Estimated by a model fitted to DFT

m-HfO$_2$, Re$_{Hf}$-Si$_{Hf}$ by ML-predicted DFT-HSE06 (remark: shallow levels aren't counted) => transition level below conduction band (-1/-2) 0.76 eV
monoclinic ZrO$_2$, In$_{Zr}$-C$_{i}$ by surrogate DFT-HSE06 (remark: shallow levels aren't counted) => transition level below conduction band (-1/-2) 1.38 eV
ZnTe, In$_{Zn}$-Ti$_{Zn}$ by surrogate DFT-HSE06 (remark: shallow levels aren't counted) => transition level below conduction band (+2/+1) 1.75 eV